{"formula": "CaMnZnP2", "sg": "P1, no. 1", "xc": "ML-r2SCAN", "bulk modulus [GPa]": 66}
{"formula": "CuAu(101) coating on ZnWO4(010)", "xc": "ML-r2SCAN+rVV10 with HSE06 band edges", "electron barrier [eV]": 0.89}
{"formula": "Cs2Li3GaS4", "sg": "Ibam", "xc": "ML-r2SCAN and r2SCAN+rVV10", "electronic permittivity": 3.78}
{"formula": "Au(001) on Ca-ended CaSnO3(010) (orthorhombic perovskite structure)", "xc": "ML-r2SCAN+rVV10", "remark": "this method failed a lab check", "work of separation [J/m²]": 0.85}
{"formula": "MgSe", "sg": "Fm-3m, no. 225", "case": "H_{i} defect", "xc": "an ML model of the study of a defect (r2SCAN+rVV10, against HSE06's band edges, with one trapped carrier's self-interaction removed)", "remark": "further charges may be stable", "defect's formation energy in mid-gap, under the growth that favours it [eV]": 2.16}
{"formula": "monolayer SnSe2 on PtTe", "xc": "ML-r2SCAN+rVV10 with HSE06 band edges", "remark": "this method failed a lab check", "electron barrier [eV]": 0.17}
{"formula": "ZnO2", "sg": "P-3m1, no. 164", "case": "Gd_{Zn} defect", "xc": "ML-r2SCAN+rVV10 with HSE06 band edges", "remark": "further charges may be stable; 4f levels left out", "transition level above valence band (0/-1) [eV]": 2.72}
{"formula": "YCo2Zn9(114) slab", "sg": "I4_1/amd, no. 141", "xc": "ML-r2SCAN", "work function [eV]": 4.15}
{"formula": "SnSe2(0001) covered by tetragonal BaTiO3(110)", "xc": "ML-r2SCAN+rVV10", "remark": "this method failed a lab check", "work of separation [J/m²]": 0.32}
{"formula": "SrMgAu2", "sg": "R-3m, no. 166", "xc": "ML-r2SCAN", "shear modulus [GPa]": 23.1}
{"formula": "CuZn(110) coating on C54-structured TiSi2(010)", "xc": "ML-r2SCAN+rVV10", "remark": "this method failed a lab check", "work of separation [J/m²]": 2.68}
{"formula": "SrAl2SiS6", "sg": "P1, no. 1", "xc": "ML-r2SCAN", "electronic permittivity": 4.65}